ML-r²SCAN predicts that the (110) surface of Sc5Ti2Si2GeMo2 (space group P4mm) has a work function φ of 3.58 eV.
ML-r²SCAN gives the (110) surface of LaAlSn (space group I41md) a work function φ of 3.78 eV.
ML-r²SCAN predicts that the (10-1) surface of Zr3RhGa3 (space group C2/m) has a work function φ of 3.79 eV.
ML-GGA-PBEsol predicts that the (101) PdCuSb4 surface (space group P21/c, #14) has a work function φ of 4.62 eV.
ML-r²SCAN predicts that the (01-13) surface of LaGaGe2 (space group P-3m1) has a work function φ of 3.77 eV.
ML-GGA-PBEsol predicts that the (110) surface of TlPo2 (space group Pnnm) has a work function φ of 4.26 eV.
ML-r²SCAN gives the (001) Pd2NiPt surface (space group P4/mmm, #123) a work function φ of 4.83 eV.
ML-r2SCAN+rVV10 gives the (110) surface of V5C2 (space group C2/c) a work function φ of 3.75 eV.